* Li(110)/Mg-ended MgB2(0001) (aluminium diboride structure) interface: ML-r2SCAN+rVV10 (remark: this method failed a lab check) ideal work of separation (W_sep) 1.48 J/m^2
* TiB/Ga2AsSb(001): ML-r2SCAN with HSE06 band edges (remark: this method failed a lab check) n-SBH 0.09 eV
* I4/mmm SrO2(001) on P42/nmc PtO2(101): ML-r2SCAN+rVV10 with HSE06 band edges valence-band offset (SrO2 minus PtO2) 0.24 eV
* Zr [P63/mmc, no. 194], Te at infinite dilution: ML-DFT-r2SCAN ΔH_sol (elemental solute reference) -1.09 eV
* AgAlAuPS3 [Amm2, no. 38], aluminum-on-sulfur antisite: ML-DFT-HSE06 (remark: further charges may be stable) trap level Et − Ev (0/−) 1.00 eV
* Zr6Zn5Al [Immm], (013) surface: ML-RPBE RPBE adsorption energy of H -0.89 eV
* Al6Ge4Sc [R-3m, no. 166], single Al ↔ Ge site swap, charge: 0: ML-DFT-r2SCAN close anti-site pair energy 0.92 eV
* N5Sc4Ti [Immm, no. 71], single Ti ↔ Sc site swap, charge: 0: ML-DFT-r2SCAN close anti-site pair energy -0.28 eV
* amorphous Sn16Se84: ML-DFT-r2SCAN (remark: a learned potential made the glass) total dielectric constant (electronic + ionic) 10.3
* PtPb4/c-BN(110): ML-DFT-r2SCAN energy per unit interface area 3.49 J/m^2
* hexagonal HfB2(10-11)/antifluorite K2Te(110): ML-r2SCAN+rVV10 with HSE06 band edges (remark: this method failed a lab check) n-SBH 0.54 eV
* a-Al2O3/crystalline Al3Ir interface: ML-DFT-r2SCAN (remark: a learned potential made the glass) unrelaxed interfacial separation energy per unit area 2.07 J/m^2
* Cmcm Al2TiO5(010) on Pa-3 PtP2(110): ML-r2SCAN+rVV10 with HSE06 band edges valence-band offset (Al2TiO5 minus PtP2) -2.92 eV
* a-SiO2/Sc3Bi interface: ML-DFT-r2SCAN (remark: a learned potential made the glass; this method failed a lab check) effective metal work function 3.44 eV
* CZr2 [I4/mcm, no. 140], (310) surface plane: ML-DFT-r2SCAN workfunction 3.41 eV
* NbS on Si(110), with segregated Hf: ML-r2SCAN with HSE06 band edges (remark: this method failed a lab check) n-SBH 0.22 eV
* CuSSeY [P3m1, no. 156], (01-12) surface plane, from the bulk band edges: ML-DFT-HSE06 ionization potential 5.41 eV
* F7Fe2Li [P21/c, no. 14], at 300 K: ML-r2SCAN+rVV10 isotope-pure lattice thermal conductivity (LTC) 2.52 W/m·K
* a-Ag0.08As0.82Se0.1: ML-r2SCAN+rVV10 (remark: a learned potential made the glass) formation energy relative to the pure elements 0.12 eV per atom
* a-In0.06Ge0.51Sb0.03Se0.4: ML-r2SCAN+rVV10 (remark: a learned potential made the glass) formation energy relative to the pure elements -0.10 eV per atom
* MgPt8Sr3 [R3m, no. 160]: ML-DFT-r2SCAN formation energy from the elements -0.85 eV per atom
* Cs3H5Mg [I4/mcm, no. 140], (110) surface plane, from the bulk band edges: ML-DFT-HSE06 ionization potential 3.77 eV
* a-Y0.58Hf0.26Pb0.09Te0.07O1.62: ML-r2SCAN with HSE06's shift (remark: a learned potential made the glass; this method failed a lab check) predicted Tauc band gap 4.04 eV
* CuSbTe [P213, no. 198]: ML-DFT-PBEsol room-temperature resistivity 36.1 μΩ-cm
* BaSe2Tl2 [P-3m1, no. 164]: ML-HSE06 with spin-orbit coupling where it matters, over all directions me* 0.40 m₀
* Cl8CrCsGe2 [P-3, no. 147]: ML-DFT-HSE06 optical permittivity ε_opt 3.49
* Cs2SrCa2Br3Cl5 [Pm-3m]: ML-r2SCAN+rVV10 formation energy from the elements -2.56 eV per atom
* MoO6RhSb [P21/c, no. 14], (010) surface plane: ML-r2SCAN+rVV10 ionization potential 6.23 eV
* VPd3/3C-SiC(110): ML-r2SCAN with HSE06 band edges (remark: this method failed a lab check) n-SBH 0.63 eV
* Ni5V3 [Cmmm, no. 65]: ML-DFT-r2SCAN bulk modulus B 218 GPa
* Al2O5Sr2 [Ima2, no. 46], carbon-for-oxygen substitution: ML-r2SCAN with HSE06 band edges (remark: further charges may be stable) trap level Et − Ev (+/0) 2.04 eV
* cubic CdS(111)A/trigonal BaMg2Sb2(10-11) heterojunction: ML-r2SCAN+rVV10 with HSE06 band edges valence-band offset (CdS minus BaMg2Sb2) -1.50 eV